Learned estimates of DFT results for possibly hypothetical materials (not calculations)

ML-r2SCAN gives a V_Sn⁰ center in SnCdRbCs (P21/m, monoclinic) (Sn-rich) an E_f of 1.84 eV. ML-r2SCAN+rVV10 predicts that TaY2S5 (C2/m, monoclinic) has an enthalpy of formation of -1.90 eV/atom.